| Formula | Functional | Remark | Valence band lineup (film measured from the substrate) [eV] |
|---|---|---|---|
| Immm Na2PtO2(001) on Fm-3m BaS(100) | ML-r2SCAN+rVV10 with HSE06 band edges | - | 0.70 |
| I41/amd CaCrO4(100) on Pnma GeSe(001) | ML-r2SCAN+rVV10 with HSE06 band edges | - | -3.24 |
| P42/mnm SnO2(110) on Fm-3m TbN(100) | ML-r2SCAN+rVV10 with HSE06 band edges | 4f levels left out | -3.07 |
| P-3m1 BaMg2Bi2(0001) on P3121 Te(10-10) | ML-r2SCAN+rVV10 with HSE06 band edges | - | 0.47 |
| hexagonal CrSi₂(101̄0)/orthorhombic CsPbBr₃(010) | ML-r2SCAN+rVV10 with HSE06 band edges | - | 0.64 |
| hexagonal MoTe₂(0001)/trigonal InSiTe₃(0001) | ML-r2SCAN+rVV10 with HSE06 band edges | - | 0.23 |
| P63/mmc InGaO3(10-10) on P63mc ZnO(0001)A | ML-r2SCAN+rVV10 with HSE06 band edges | - | -0.43 |
| stannite Cu₂CdGeTe₄(001)/rhombohedral Al₂O₃(0001) | ML-r2SCAN+rVV10 with HSE06 band edges | - | 2.34 |
| perovskite YScO₃(110)/monoclinic InTaO₄(010) | ML-r2SCAN+rVV10 with HSE06 band edges | - | 0.59 |
| rock-salt NaI(110)/orthorhombic MgGeN₂(100) | ML-r2SCAN+rVV10 with HSE06 band edges | - | -0.10 |
| CsCl-type TlCl(110)/hexagonal CuScO₂(101̄0) | ML-r2SCAN+rVV10 with HSE06 band edges | - | -0.79 |
| tetragonal Zn₃P₂(100)/rhombohedral LaAlO₃(101̄4) | ML-r2SCAN+rVV10 with HSE06 band edges | - | 3.63 |
| trigonal SrZn₂P₂(0001)/rhombohedral Y₆WO₁₂(112̄0) | ML-r2SCAN+rVV10 with HSE06 band edges | - | 2.35 |
| hexagonal MoSe₂(0001)/tetragonal BaMoO₄(001) | ML-r2SCAN+rVV10 with HSE06 band edges | - | 2.65 |
| tetragonal BaTe₃(001)/rock-salt MgO(100) | ML-r2SCAN+rVV10 with HSE06 band edges | - | 0.14 |
| cubic Si(100)/cubic BAs(110) | ML-r2SCAN+rVV10 with HSE06 band edges | - | -0.09 |
| SiO₂(100) (P4₁2₁2)/Ga₄C₃(110) (I4̄3d), fit 2 | ML-r2SCAN+rVV10 with HSE06 band edges | - | -3.70 |
| tetragonal Cu₂HgGeS₄(001)/rhombohedral SrCN₂(011̄2) | ML-r2SCAN+rVV10 with HSE06 band edges | - | 0.69 |
| PbFCl-type NdOCl(001)/rhombohedral LiCoO₂(101̄4) | ML-r2SCAN+rVV10 with HSE06 band edges | 4f levels left out | -1.70 |
| trigonal SrSb₂O₆(101̄1)/orthorhombic InGaN₂(010) [wurtzite (10-10)] | ML-r2SCAN+rVV10 with HSE06 band edges | - | -2.46 |
| Pmc21 ScAlN2(100) [wurtzite (11-20)] on P-3m1 CaZn2P2(0001) | ML-r2SCAN+rVV10 with HSE06 band edges | - | -1.38 |
| orthorhombic InS(100)/cubic InP(110) | ML-r2SCAN+rVV10 with HSE06 band edges | - | -1.09 |
| trigonal AlPO₄(101̄0)/hexagonal MgTe(101̄0) | ML-r2SCAN+rVV10 with HSE06 band edges | - | -4.86 |
| orthorhombic LaGaO₃(001)/tetragonal CuGaS₂(110), fit 2 | ML-r2SCAN+rVV10 with HSE06 band edges | - | -2.67 |